AgCo4InSe8 (No. 216) by ML-DFT-r2SCAN → optical dielectric constant 16.2
Ca6ZnMnZr8O24 (No. 146) by ML-DFT-r2SCAN → electronic dielectric permittivity εel (r2SCAN meta-GGA) 4.13
CsBC3ClF9 (P213) by ML-DFT-HSE06 → optical dielectric constant 1.95
Mg2ScSbO6 (R3) by ML-DFT-r2SCAN → optical dielectric constant 3.66
Ca3P2S8 (No. 164) by ML-DFT-r2SCAN → optical dielectric constant 4.62
GaAsSe (No. 55) by ML-DFT-r2SCAN → electronic dielectric permittivity εel (r2SCAN meta-GGA) 8.2
CuBe4O5 (P-4m2) by ML-DFT-HSE06 → optical dielectric constant 3.48
SeS2 (No. 1) by ML-r2SCAN and r2SCAN+rVV10 → optical dielectric constant 5.37
Hf3(CN2)F10 (No. 12) by ML-r2SCANh → optical dielectric constant 2.39
Sr6Ca9Fe5Cl5O20 (No. 1) by ML-r2SCAN+U and HSE06 → optical dielectric constant 3.52
PdSn(VO4)2 (C2/m) by ML-DFT-HSE06 → optical dielectric constant 4.06
InVF4 (C2/c) by ML-DFT-HSE06 → optical dielectric constant 3.45
Sr10Mn5As2O22 (No. 32) by ML-DFT-HSE06 → optical dielectric constant 3.51
Ba3NiRuSbO9 (No. 164) by ML-DFT-HSE06 → optical dielectric constant 4.72
AlGaS3 (No. 36) by ML-HSE06, on the structure from r2SCAN+rVV10 → high-frequency dielectric constant (HSE06) 5.38
C6H16FeN2O6P2 (No. 2) by ML-DFT-HSE06 → optical dielectric constant 2.58